# Estimates from a network trained on simulations for materials that may not exist

ML-r2SCAN+U shifted to the HSE06 gap gives Cr2Cu5O18P4 (C2, No. 5) an efficiency of an ideal solar cell 0.5 μm thick by direct absorption of 5.2 %.
ML-r2SCAN shifted to the HSE06 gap with spin–orbit coupling predicts that H20I4Li8N2O2Pb (C2/c, No. 15) has an efficiency of an ideal solar cell 0.5 μm thick by direct absorption of 0.8 %.
ML-r2SCAN shifted to the HSE06 gap gives KNaLi6TeSeO8 (P-1) an efficiency of an ideal solar cell 0.5 μm thick by direct absorption of 0.0 %.
ML-r2SCAN+U shifted to the HSE06 gap gives BaCo2GeO6 (I4/mmm, No. 139) an efficiency of an ideal solar cell 0.5 μm thick by direct absorption of 0.6 %.
ML-r2SCAN shifted to the HSE06 gap gives La2PH4CN3 (Cmcm, No. 63) an efficiency of an ideal solar cell 0.5 μm thick by direct absorption of 8.6 %.
ML-r2SCAN+U shifted to the HSE06 gap predicts that BaO6SrW (C2, No. 5) has an efficiency of an ideal solar cell 0.5 μm thick by direct absorption of 0.0 %.
ML-r2SCAN+rVV10 shifted to the HSE06 gap predicts that RbMgI3 (rubidium magnesium triiodide) (R3m, No. 160) has an efficiency of an ideal solar cell 0.5 μm thick by direct absorption of 0.2 %.
ML-r2SCAN+U shifted to the HSE06 gap gives CaNiP2S8Sr (P-1, No. 2) an efficiency of an ideal solar cell 0.5 μm thick by direct absorption of 3.6 %.
ML-r2SCAN+rVV10 shifted to the HSE06 gap gives As2BaMg2 (P-3m1, No. 164) an efficiency of an ideal solar cell 0.5 μm thick by direct absorption of 14.5 %.
ML-r2SCAN+rVV10 shifted to the HSE06 gap gives C3H10Cl2As2Hg (Pbcm, No. 57) an efficiency of an ideal solar cell 0.5 μm thick by direct absorption of 0.0 %.
ML-r2SCAN shifted to the HSE06 gap predicts that BaRu(ScO3)2 (R-3c) has an efficiency of an ideal solar cell 0.5 μm thick by direct absorption of 17.4 %.
ML-r2SCAN+rVV10 shifted to the HSE06 gap predicts that Cl5HgK2Rb (Immm, No. 71) has an efficiency of an ideal solar cell 0.5 μm thick by direct absorption of 0.2 %.
ML-r2SCAN shifted to the HSE06 gap with spin–orbit coupling gives AgInMnTe3 (Pna21) an efficiency of an ideal solar cell 0.5 μm thick by direct absorption of 28.8 %.
ML-r2SCAN+rVV10 shifted to the HSE06 gap gives CuF4O2Rb2 (I4/mmm, No. 139) an efficiency of an ideal solar cell 0.5 μm thick by direct absorption of 0.6 %.
ML-r2SCAN+rVV10 shifted to the HSE06 gap gives Ge3O6W (C2/c, No. 15) an efficiency of an ideal solar cell 0.5 μm thick by direct absorption of 4.9 %.
ML-r2SCAN+rVV10 shifted to the HSE06 gap gives H17NOSi16 (P21, No. 4) an efficiency of an ideal solar cell 0.5 μm thick by direct absorption of 6.2 %.
ML-r2SCAN+rVV10 shifted to the HSE06 gap predicts that CuI4Li3 (I-42m, No. 121) has an efficiency of an ideal solar cell 0.5 μm thick by direct absorption of 0.0 %.
ML-r2SCAN+rVV10 shifted to the HSE06 gap predicts that BP (P63/mmc) has an efficiency of an ideal solar cell 0.5 μm thick by direct absorption of 0.6 %.
ML-r2SCAN shifted to the HSE06 gap predicts that HfO12P3Ta (R3c, No. 161) has an efficiency of an ideal solar cell 0.5 μm thick by direct absorption of 0.0 %.
ML-r2SCAN+U shifted to the HSE06 gap predicts that CeNi2O5 (P-1, No. 2) has an efficiency of an ideal solar cell 0.5 μm thick by direct absorption of 21.2 %.
ML-r2SCAN shifted to the HSE06 gap predicts that Ba13F43Ga6 (R3, No. 146) has an efficiency of an ideal solar cell 0.5 μm thick by direct absorption of 0.9 %.
ML-r2SCAN+U shifted to the HSE06 gap predicts that Ca2CrSbO6 (P21/m) has an efficiency of an ideal solar cell 0.5 μm thick by direct absorption of 0.4 %.
ML-r2SCAN shifted to the HSE06 gap with spin–orbit coupling predicts that AcK3La2Te6 (C2/m, No. 12) has an efficiency of an ideal solar cell 0.5 μm thick by direct absorption of 7.7 %.
ML-r2SCAN shifted to the HSE06 gap gives AgNa5S3 (P21/m, No. 11) an efficiency of an ideal solar cell 0.5 μm thick by direct absorption of 6.1 %.
ML-r2SCAN shifted to the HSE06 gap gives CaMn2P2 (I4/mmm, No. 139) an efficiency of an ideal solar cell 0.5 μm thick by direct absorption of 21.0 %.
ML-r2SCAN shifted to the HSE06 gap with spin–orbit coupling predicts that LuRbS2 (R-3m, No. 166) has an efficiency of an ideal solar cell 0.5 μm thick by direct absorption of 0.0 %.
ML-r2SCAN shifted to the HSE06 gap predicts that CuGaSe3Zr (Cmcm, No. 63) has an efficiency of an ideal solar cell 0.5 μm thick by direct absorption of 25.1 %.
ML-r2SCAN shifted to the HSE06 gap gives F4LaTl (I41/amd, No. 141) an efficiency of an ideal solar cell 0.5 μm thick by direct absorption of 0.0 %.
ML-r2SCAN shifted to the HSE06 gap predicts that Lu2Ge2Te4Se (Cm) has an efficiency of an ideal solar cell 0.5 μm thick by direct absorption of 23.3 %.
ML-r2SCAN+U shifted to the HSE06 gap predicts that O4TbTi (I4122, No. 98) has an efficiency of an ideal solar cell 0.5 μm thick by direct absorption of 0.4 %.
ML-r2SCAN+rVV10 shifted to the HSE06 gap gives Li3Mg2MnNp2Te8 (P1, No. 1) an efficiency of an ideal solar cell 0.5 μm thick by direct absorption of 27.1 %.
ML-r2SCAN+U shifted to the HSE06 gap predicts that NaLaTiO5 (Pmma) has an efficiency of an ideal solar cell 0.5 μm thick by direct absorption of 0.1 %.